According to ML-r2SCAN shifted to the HSE06 gap + SOC, LiBi3O4I2 (Amm2) has a η$_{max}$ of an ideal 0.5 μm thick solar cell (direct transitions only) of 10.5 %.
According to ML-DFT (r2SCAN), CuFeO$_3$ (P4/mbm, tetragonal) has a Fermi-level spin polarization magnitude of 2.0 %.
According to ML-DFT (r2SCAN), MgBe$_3$O$_4$ (I-42m, tetragonal) has a m$_e$* (∥ ab) of 0.48 mₑ.
At the ML-DFT (r2SCAN) level, ordered ZnSe$_{0.5}$S$_{0.5}$ (Pmn2$_1$, orthorhombic) shows a polaronic hole mass of 0.75 mₑ.